A fitted model's guesses for real and hypothetical materials (not simulated directly):

[ML-r2SCAN meta-GGA] 4H-SiC (0001) with a Li overlayer: interfacial energy per unit area (γ_int) = 1.21 J/m²
[ML-r2SCAN meta-GGA] AlGaAs2 (001) with a TiIr overlayer: interfacial energy per unit area (γ_int) = 0.82 J/m²
[ML-r2SCAN meta-GGA] SiGe (110) with a Fe5Si3 overlayer: interfacial energy per unit area (γ_int) = 1.79 J/m²
[ML-r2SCAN meta-GGA] 3C-SiC (001) with a ZrMo2 overlayer: interfacial energy per unit area (γ_int) = 1.59 J/m²